formula, space group, case, theory, result
Y₁₅Fe₆As₃Pt₁₀, I4/mcm, -, ML-r2SCAN, resistivity times mean free path along best axis 30 ×10⁻¹⁶ Ω m²
GdTa₇O₁₉, P6̄c2, T = 300 K, ML-r2SCAN, median speed (heat carriers) 2.7 km/s